Estimates from a network trained on simulations for real and hypothetical materials.

1. P-4m2 HgCdTe2(001) [zincblende (100)] on P21 Te2O5(001): ML-r2SCAN+rVV10 interface dipole potential -0.43 eV
2. Fdd2 Y3Ge5(001) on Cmce LaOS(111): ML-r2SCAN+rVV10 interface dipole potential 1.42 eV
3. BaTe2(112) covered by FeSe2(010): ML-r2SCAN+rVV10 interface dipole potential 1.11 eV
4. RbTmO2(0001) covered by PrPt2(111): ML-r2SCAN+rVV10 interface dipole potential 2.70 eV
5. Rb2PtS2(013) covered by YI3(0001): ML-r2SCAN+rVV10 interface dipole potential 0.67 eV
6. Te(10-10) covered by TbZn(110): ML-r2SCAN+rVV10 interface dipole potential -0.98 eV
7. NaH(100) covered by PrOI(001): ML-r2SCAN+rVV10 interface dipole potential -0.16 eV
8. Pbam Bi2Al4O9(010) on F-43m GaAs(100), fit 2: ML-r2SCAN+rVV10 interface dipole potential -1.32 eV
9. ZnSiN2(100) covered by BeTe(110): ML-r2SCAN+rVV10 interface dipole potential 0.12 eV
10. CrSBr(001) covered by MnTe(11-20): ML-r2SCAN+rVV10 interface dipole potential -0.48 eV
11. LiO(10-12) covered by CrB(010): ML-r2SCAN+rVV10 interface dipole potential 0.56 eV
12. P63/mmc BN(0001) on P42/nmc ZrO2(001): ML-r2SCAN+rVV10 interface dipole potential -0.19 eV
13. SiO2(101) (P4_12_12) covered by BP(110): ML-r2SCAN+rVV10 interface dipole potential -1.58 eV
14. hexagonal GaN(10-10) covered by Ag(111): ML-r2SCAN+rVV10 interface dipole potential -0.22 eV
15. cubic ZrO2(111) covered by SrSnO3(010), coincidence cell 2: ML-r2SCAN+rVV10 interface dipole potential -0.66 eV
16. ZnP2(001) covered by ThNi2(10-11): ML-r2SCAN+rVV10 interface dipole potential -0.75 eV
17. LiH(100) covered by CaSe(100): ML-r2SCAN+rVV10 interface dipole potential 0.23 eV
18. Pbcn W2C(010) on P3221 SiO2(01-11), fit 2: ML-r2SCAN+rVV10 interface dipole potential -1.29 eV
19. CsPbF3(100) covered by SrTiO3(110): ML-r2SCAN+rVV10 interface dipole potential 1.43 eV
20. AlF3(10-14) covered by ErSb(100): ML-r2SCAN+rVV10 interface dipole potential -1.88 eV
21. CrI3(0001) covered by InTe(111): ML-r2SCAN+rVV10 interface dipole potential -0.66 eV
22. SrTiO3(100) covered by Ga(111): ML-r2SCAN+rVV10 interface dipole potential 0.52 eV
23. CdF2(110) covered by MnTiO3(01-12): ML-r2SCAN+rVV10 interface dipole potential 0.49 eV
24. Pmc21 AlGaN2(100) [wurtzite (11-20)] on Fd-3m Si(100), fit 3: ML-r2SCAN+rVV10 interface dipole potential -0.82 eV
25. Cmcm CrB(010) on I-42d CuInTe2(110), fit 2: ML-r2SCAN+rVV10 interface dipole potential -0.23 eV
26. GeSe(100) covered by Tc(0001): ML-r2SCAN+rVV10 interface dipole potential 0.91 eV
27. RuAs2(010) covered by PbS(100), coincidence cell 2: ML-r2SCAN+rVV10 interface dipole potential -0.90 eV
28. BeO(10-10) covered by Bi2Se3(0001): ML-r2SCAN+rVV10 interface dipole potential -0.06 eV
29. FeSi(110) covered by GeF2(011): ML-r2SCAN+rVV10 interface dipole potential -0.43 eV
30. F-43m YPtSb(110) on Cmce Bi2TeO6(010): ML-r2SCAN+rVV10 interface dipole potential -1.61 eV
31. CdBr2(0001) [4H polytype] covered by MgAg(111): ML-r2SCAN+rVV10 interface dipole potential -0.21 eV
32. Im-3m V(110) on Fm-3m LiH(100): ML-r2SCAN+rVV10 interface dipole potential 3.19 eV